Surrogate-model predictions

orthorhombic Mo2C (101) deposited on tetragonal MnO2 (110) was studied in ML-predicted r2SCAN+rVV10 (remark: this method failed a lab check: work of separation), where its work of separation per unit area equals 2.65 J/m^2.

orthorhombic Cs2S3 (110) deposited on trigonal Pr2O2Se (0001) was studied in ML-predicted r2SCAN+rVV10, where its work of separation per unit area equals 0.34 J/m^2.

Within ML-predicted r2SCAN+rVV10, P-6m2 MoC(11-20) on Pbcn CaNb2O6(100) (remark: this method failed a lab check: work of separation) is found to have a work of separation per unit area of 1.36 J/m^2.

rock-salt LiF (100) deposited on tetragonal Pb2ZrTiO6 (100) [perovskite (110)] was studied in ML-predicted r2SCAN+rVV10, where its work of separation per unit area equals 0.62 J/m^2.

Within ML-predicted r2SCAN+rVV10, tetragonal TeO2 (100) deposited on orthorhombic K2PtS2 (001) is found to have a work of separation per unit area of 0.51 J/m^2.

Within ML-predicted r2SCAN+rVV10, hexagonal Zr5Si3 (10-10) deposited on cubic AlP (110) (remark: this method failed a lab check: work of separation) is found to have a work of separation per unit area of 2.55 J/m^2.

cubic Xe (100) deposited on rhombohedral KErTe2 (10-11) was studied in ML-predicted r2SCAN+rVV10, where its work of separation per unit area equals 0.11 J/m^2.

Within ML-predicted r2SCAN+rVV10, tetragonal Ni2B (211) deposited on hexagonal Ho (0001) is found to have a work of separation per unit area of 4.07 J/m^2.

V(110) on B-ended ReB2(0001) (rhenium diboride structure) was studied in ML-predicted r2SCAN+rVV10 (remark: this method has passed no lab check, and failed one on pairs that react), where its interface separation energy equals 5.39 J/m^2.

Within ML-predicted r2SCAN+rVV10, I41md NbAs(001) on Pm-3m LaPd3(111) is found to have a work of separation per unit area of 2.85 J/m^2.

AgMg(110) on Ta2Si(112) (CuAl2 structure) was studied in ML-predicted r2SCAN+rVV10 (remark: this method has passed no lab check, and failed one on pairs that react), where its interface separation energy equals 2.34 J/m^2.

hexagonal Zr5Al3C (10-11) deposited on monoclinic TiO (001) was studied in ML-predicted r2SCAN+rVV10, where its work of separation per unit area equals 2.9 J/m^2.

Pa-3 MgSe2(100) on F-43m AlSb(100) was studied in ML-predicted r2SCAN+rVV10, where its work of separation per unit area equals 1.5 J/m^2.

hexagonal Ti2AlC (0001) deposited on cubic LaN (100) was studied in ML-predicted r2SCAN+rVV10 (remark: this method failed a lab check: work of separation), where its work of separation per unit area equals 2.48 J/m^2.

cementite-type Cr3C (001) deposited on rhombohedral NiS (11-20) was studied in ML-predicted r2SCAN+rVV10, where its work of separation per unit area equals 4.07 J/m^2.

Within ML-predicted r2SCAN+rVV10, tetragonal WB (112) deposited on tetragonal Ca4As2O (001) (remark: this method failed a lab check: work of separation) is found to have a work of separation per unit area of 1.63 J/m^2.

fcc Pd (100) deposited on δ-NbN (100) was studied in ML-predicted r2SCAN+rVV10, where its work of separation per unit area equals 3.11 J/m^2.

Within ML-predicted r2SCAN+rVV10, cubic RuAl (110) deposited on cubic ScAs (100) is found to have a work of separation per unit area of 2.51 J/m^2.

tetragonal InGaAs2 (112) [zincblende (110)] deposited on cubic RbH (110) was studied in ML-predicted r2SCAN+rVV10, where its work of separation per unit area equals 1.12 J/m^2.

Within ML-predicted r2SCAN+rVV10, bcc W (100) deposited on zinc-blende ZnTe (100) (remark: this method failed a lab check: work of separation) is found to have a work of separation per unit area of 2.21 J/m^2.

Within ML-predicted r2SCAN+rVV10, the Sn (100)–TaN-terminated ε-TaN-type TaN (11−21) interface (remark: this method has passed no lab check, and failed one on pairs that react) is found to have an interface separation energy of 2 J/m^2.

FeB-type ZrGe (001) deposited on orthorhombic NbB (010) was studied in ML-predicted r2SCAN+rVV10, where its work of separation per unit area equals 3.78 J/m^2.

Within ML-predicted r2SCAN+rVV10, rock-salt LaBi (100) deposited on cubic TiW (100) [bcc (100)] is found to have a work of separation per unit area of 2.38 J/m^2.

Within ML-predicted r2SCAN+rVV10, fcc Co (111) deposited on tetragonal CuInSe2 (101) (remark: this method failed a lab check: work of separation) is found to have a work of separation per unit area of 1.81 J/m^2.